Surrogate-model predictions

estimated r2SCAN+rVV10 predicts that hexagonal Li3P (0001) deposited on hexagonal WSe2 (0001) has a work of separation (WoS) of 0.37 J m⁻².

estimated r2SCAN+rVV10 predicts that Cu(111) on TiO2(001) (brookite structure) (remark: this method failed a lab check: a work of adhesion's change between two substrates) has an interfacial cleavage energy of 1.12 J m⁻².

estimated r2SCAN+rVV10 gives orthorhombic ZrSi (001) deposited on zircon-type ZrSiO4 (110) (remark: this method failed a lab check: work of separation) a work of separation (WoS) of 1.22 J m⁻².

estimated r2SCAN+rVV10 gives I41/amd Sn(101) on R-3m RbTmS2(0001) (remark: this method failed a lab check: work of separation) a work of separation (WoS) of 0.3 J m⁻².

estimated r2SCAN+rVV10 predicts that P63/mmc BN(0001) on F-43m AgI(111)A has a work of separation (WoS) of 0.26 J m⁻².

estimated r2SCAN+rVV10 predicts that Fm-3m ZrB12(100) on Fm-3m SrTe(100) (remark: this method failed a lab check: work of separation) has a work of separation (WoS) of 0.86 J m⁻².

estimated r2SCAN+rVV10 gives Mo-terminated Mo3Si (110) with a Pt3Sn (111) overlayer (remark: this method has passed no lab check, and failed one on pairs that react) an interfacial cleavage energy of 3.96 J m⁻².

estimated r2SCAN+rVV10 gives tetragonal NbTe4 (100) deposited on MoSi2-type OsAl2 (001) (remark: this method failed a lab check: work of separation) a work of separation (WoS) of 1.1 J m⁻².

estimated r2SCAN+rVV10 predicts that orthorhombic ScGe2 (010) deposited on L12 ScRh3 (110) has a work of separation (WoS) of 4.34 J m⁻².

estimated r2SCAN+rVV10 predicts that hexagonal LiO (0001) deposited on tetragonal BiOBr (001) has a work of separation (WoS) of 0.41 J m⁻².

estimated r2SCAN+rVV10 predicts that cubic YH2 (111) deposited on cubic ScPtSb (110) (remark: this method failed a lab check: work of separation) has a work of separation (WoS) of 1.71 J m⁻².

estimated r2SCAN+rVV10 predicts that cubic AuZn (100) deposited on rhombohedral RbLaS2 (10-14) (remark: this method failed a lab check: work of separation) has a work of separation (WoS) of 0.78 J m⁻².